Estimated by a model fitted to DFT

AlP(100) grown on Cu<sub>3</sub>TaSe<sub>4</sub>(100) by ML-estimated r2SCAN+rVV10 → W<sub>sep</sub> 0.96 J/m^2